Compound, Space group, System, Functional, Remark, Result
YCuO2, P63/mmc, Co on Cu's site, ML-HSE06, further charges may be stable, (0/1-) acceptor level above the valence band 3.05 eV
Li3NaSiO4, I41/a, Br_{O} defect, ML-DD-RSH-CAM, further charges may be stable, (1+/0) donor level above the valence band 7.50 eV
Lu2O3, P-3m1, "oxygen vacancy (V_{O}) diffusion, ion charge: -2, path: the easiest", ML-r²SCAN on a learned potential's paths, -, activation barrier for hopping 0.52 eV
film of Cd(0001) on Si-terminated X1 oxyorthosilicate-structured La2SiO5(010), -, -, ML-r²SCAN+rVV10, this method failed a lab check, interfacial work of separation 0.53 J/m^2
"ZrSe3(001) (P21/m)/Si(100) (Fd-3m) heterojunction, fit 2", -, -, ML-r²SCAN+rVV10 with HSE06 band edges, -, valence band offset (ZrSe3 relative to Si) -0.08 eV
amorphous Ta63Nb19Zr11Ga7 oxide, -, -, ML-r²SCAN with HSE06's shift, a learned potential made the glass; this method failed a lab check, estimated Tauc bandgap E_g 4.48 eV
Ni8VTi29N29, Fm-3m, "nickel vacancy (v_{Ni}) diffusion, path: the easiest", ML-r²SCAN on a learned potential's paths, -, activation barrier for hopping 2.17 eV
SbON(001) surface, P21/c, from the bulk band edges, ML-r²SCAN, -, ionization potential (IP) 5.84 eV
YMg3Nb2Zn3Sn2, P-3m1, -, ML-r²SCAN, -, free-carrier plasma frequency 3.14 eV
a-Si21.7Ta8.6Zr1.6O68.1, -, -, ML-r²SCAN+rVV10, a learned potential made the glass, ρ 3.81 g/cm³
"Ge0.65625Si0.34375/Ga0.875In0.125As heterojunction, coherently strained to (001)-oriented Si0.15625Ge0.84375", -, -, ML-HSE06 + SOC, this method failed a lab check, valence band offset (Si0.34375Ge0.65625 relative to In0.125Ga0.875As) 0.22 eV
AlN(000-1) with an YSi overlayer, -, -, ML-r²SCAN with HSE06 band edges, this method failed a lab check, φ_Bn 2.70 eV